F3AgAl (Cmcm) by ML-r2SCAN meta-GGA -> lowest-energy plasmon 2 eV
PuTa7Ga4Cu7Pt7Rh7 (P-3m1) by ML-r2SCAN meta-GGA -> lowest-energy plasmon 16 eV
Pt6SnNiMg2 (R-3m) by ML-r2SCAN meta-GGA -> lowest-energy plasmon 15 eV
SnTaZn (P4/nmm) by ML-r2SCAN meta-GGA -> lowest-energy plasmon 16 eV
Zn4CuPd3 (P4/mmm) by ML-r2SCAN meta-GGA -> lowest-energy plasmon 12 eV
Ta4GaRh (P2/c) by ML-r2SCAN meta-GGA -> lowest-energy plasmon 20 eV
Na2GdZrZn4Cd26 (Pmm2) by ML-r2SCAN meta-GGA -> lowest-energy plasmon 10 eV
GaCo4C3 (P6_3/mmc) by ML-r2SCAN meta-GGA -> lowest-energy plasmon 12 eV
Au2SrSi (Cmcm) by ML-r2SCAN meta-GGA -> lowest-energy plasmon 12 eV
Pt4GeP3 (Pm) by ML-r2SCAN meta-GGA -> lowest-energy plasmon 21 eV
PtFeZnTiPu3 (Cmm2) by ML-r2SCAN meta-GGA -> lowest-energy plasmon 13 eV
BaIrInSn2 (Amm2) by ML-r2SCAN meta-GGA -> lowest-energy plasmon 12 eV
S3Ir8Bi (R3m) by ML-r2SCAN meta-GGA -> lowest-energy plasmon 21 eV
GaZnRh2 (P4/mmm) by ML-r2SCAN meta-GGA -> lowest-energy plasmon 19 eV
Pt3Zn3As4 (I-43d) by ML-r2SCAN meta-GGA -> lowest-energy plasmon 17 eV
HfPd2 (Pnma) by ML-r2SCAN meta-GGA -> lowest-energy plasmon 11 eV